Rough figures, taken from calculations and perturbed at random.

Within approximate HSE06, the binding energy (neutral defects, positive if bound) for Sc on Mg's site next to Sc on Mg's site in MgO (Fm-3m) comes to 0.67 eV.
The approximate r2SCAN+rVV10 with HSE06 band edges value of the electron barrier from WSe₂ into GaS for GaS on WSe2 is about -0.2 eV.
Method: approximate HSE06; property: metastable (-/0) thermodynamic transition level below the conduction band edge; structure: Sn_{Ge}-Hᵢ in zinc-blende SiGe (alloy with ordered site occupancy); value: about 0.92 eV.
The entry for In0.875Ga0.125As/In0.125Al0.5625Ga0.3125Sb on AlSb(001) records the approximate HSE06+SOC hole barrier from In₀.₈₇₅Ga₀.₁₂₅As into In₀.₁₂₅Al₀.₅₆₂₅Ga₀.₃₁₂₅Sb as -0.50 eV.
Approximate r2SCAN | B_{Ga}-Beᵢ in wurtzite GaN (P6₃mc) | metastable (+/2+) thermodynamic transition level above the valence band edge | about 2.3 eV
The approximate r2SCAN (VASP, on a learned potential's structure, cutoff ev: 450, grain ang: 13, mesh ang: 32, relaxed ang: 9) prediction for the energy of segregation per defect of a Σ19(331) boundary in copper with sulfur replacing the host atom at the spacious site in a cell enlarged 2-fold is -0.78 eV.
